Estimated by a model fitted to DFT

Compound; Method; Remark; Interfacial work of separation [J/m2]
P-421c Pd4S(100) on Pm-3m HfRu(110); ML-r2SCAN+rVV10; -; 4.4
rhombohedral thallium bismuth sulfide (0001)/cubic rubidium bromide (100) interface; ML-r2SCAN+rVV10; -; 0.2
tetragonal SrGa₄(112)/rock-salt neodymium monosulfide (100) interface; ML-r2SCAN+rVV10; -; 1.1
C2/m CoGe(110) on P63/mmc Ho(10-10); ML-r2SCAN+rVV10; -; 3.6
cubic zirconium nitride (100)/tetragonal dicobalt boride (101) interface; ML-r2SCAN+rVV10; -; 3.3
tetragonal titanium diantimonide (110)/hexagonal ruthenium(10-11) interface; ML-r2SCAN+rVV10; -; 3.9
tetragonal barium peroxide (001)/monoclinic scandium disilicate (110) interface; ML-r2SCAN+rVV10; -; 0.7
tetragonal titanium hydride (101)/zinc-blende beryllium telluride (110) interface; ML-r2SCAN+rVV10; this method failed a lab check: work of separation; 0.5
fcc aluminum(100)/tetragonal Ir₃Si(101) interface; ML-r2SCAN+rVV10; -; 4.5
cubic scandium antimonide (100)/cubic Ir₃Ge₇(110) interface; ML-r2SCAN+rVV10; -; 1.6
cubic iron disulfide (100)/orthorhombic strontium hafnate (010) interface; ML-r2SCAN+rVV10; -; 0.7
monoclinic Nb₆C₅(110)/cubic YbHg(110) interface; ML-r2SCAN+rVV10; -; 2.5
I4/mmm Ba2PbO4(001) on Pnnm FeAs2(101); ML-r2SCAN+rVV10; -; 1.3
cubic ZrRu(110)/cubic potassium chloride (100) interface; ML-r2SCAN+rVV10; this method failed a lab check: work of separation; 0.5
I4/mmm Cs2HgO2(001) on Pnnm OsP2(101); ML-r2SCAN+rVV10; -; 0.6
cubic niobium monoxide (110)/Heusler Co₂MnSn(110) interface; ML-r2SCAN+rVV10; -; 2.9
hexagonal tantalum diboride (10-11)/tetragonal Ta₂Se(001) interface; ML-r2SCAN+rVV10; -; 0.6
β-W(100)/orthorhombic K₂PtS₂(001) interface; ML-r2SCAN+rVV10; this method failed a lab check: work of separation; 0.8
tetragonal titanium diantimonide (101)/1T-PtTe₂(0001) interface; ML-r2SCAN+rVV10; -; 0.8
Pm-3n Nb3Au(100) on R-3m KLaS2(0001); ML-r2SCAN+rVV10; this method failed a lab check: work of separation; 0.6
Pm-3m NbO(100) on Pm-3m ZrIr3(100); ML-r2SCAN+rVV10; -; 5.5
P-62m Pd2Si(0001) on P-3m1 Ta2C(0001); ML-r2SCAN+rVV10; -; 4.7
tetragonal hafnium oxide (001)/wurtzite copper(I) iodide (11-20) interface; ML-r2SCAN+rVV10; -; 0.4
cubic niobium-germanium(100)/triclinic Nb₂Se₉(001) interface; ML-r2SCAN+rVV10; this method failed a lab check: work of separation; 3.1